## La$_4$HfSc$_9$As$_8$Se$_9$ in #215
ML-r²SCAN+rVV10 results
Debye temperature: 320 K

## La-Ag-Sc-Al compound La$_2$Ag$_3$ScAl$_4$ in #115
ML-DFT (r2SCAN) results
Debye temperature: 288 K

## La-Al-Zn-Ga compound La$_5$Al$_5$Zn$_{11}$Ga in #55
ML-DFT (r2SCAN) results
Debye temperature: 333 K

## lithium indium iron oxide (LiInFe$_4$O$_8$) in #216
ML-DFT (r2SCAN) results
Debye temperature: 541 K

## Ta-Sn compound TaSn$_2$ in #12
ML-DFT (r2SCAN) results
Debye temperature: 267 K

## CoPtSbO$_6$ in #102
ML-r²SCAN+U results
Debye temperature: 526 K

## Ta-Co-Ni compound TaCoNi$_2$ in #59
ML-DFT (r2SCAN) results
Debye temperature: 407 K

## Ca$_6$S$_5$Se in #12
ML-r²SCAN+rVV10 results
Debye temperature: 446 K

## uranium protactinium technetium boride (UPaTc$_2$B$_4$) in #62
ML-DFT (r2SCAN) results
Debye temperature: 483 K

## yttrium gold oxide (YAu$_2$O$_4$) in #15
ML-DFT (r2SCAN) results
Debye temperature: 332 K

## Ta-Ni-Al compound TaNi$_6$Al in #123
ML-DFT (r2SCAN) results
Debye temperature: 494 K

## CaScSn2Ga2 in P-3m1
ML-DFT (r2SCAN) results
Debye temperature: 267 K